Learned estimates of DFT results for materials that may not exist (not simulated directly).

Vacancy-mediated tellurium self-diffusion in trigonal GeSb4Te7 (space group P-3m1) (ion charge: -2, path: the easiest) was studied in ML-HSE06 on a learned potential's paths, where its migration barrier equals 1.0 eV. Vacancy-mediated beryllium self-diffusion in tetragonal HgBeTe2 (space group P-4m2) (ion charge: 2, path: the easiest) was studied in ML-HSE06 on a learned potential's paths, where its migration barrier equals 1.4 eV.